Estimates, from a fitted model

For each compound: ML-estimated heat conductivity [W/(m K)]; ML-estimated atomic volume [Å³ per atom]
Si3P4 [P63/m, hexagonal]: 13.9, 19.67
Tl3SbO3 [R3m]: 0.82, 21.1
LuYO2F8: 1.79, 14.32
CaRbCIO3: 1.29, 20.7
KTe2Sb: 0.80, 35.5
ScTbNaSbS5: 1.07, 22.4
CoErS3: 2.41, 17.96
Ga3Al7Mg3CO16: 6.9, 11.76